1. MoB/6H-SiC(0001): ML-r²SCAN specific interfacial energy 2.44 J/m2
2. Mo2N on Ga2AsP(001): ML-r²SCAN specific interfacial energy 1.17 J/m2
3. Zr5Te4/AlN(10-10): ML-r²SCAN specific interfacial energy 1.87 J/m2
4. VPt3/β-Ga2O3(001): ML-r²SCAN specific interfacial energy 1.53 J/m2